Estimates, from a fitted model

# ML-estimated band-gap energy [electronvolts]; ML-estimated Debye temperature [K]; ML-estimated relative permittivity; ML-estimated energy of formation [eV/atom]
InS2: 1.97 250 16.3 -0.58
Sn0.82Ge0.18Se: 0.89 190 34.5 -0.41
Bi1.09In0.91Te3 [R-3m]: 0.28 150 77 -0.27
TeH2: 3.23 140 5.5 0.10
La3.84Eu0.16Se3O4: 1.69 270 21.4 -3.08
Rb2SrV2Se6: 0.94 150 10.4 -1.25
Tl2SeI6: 1.22 100 15.4 -0.26
NaLaPdO3: 1.55 380 14.0 -2.25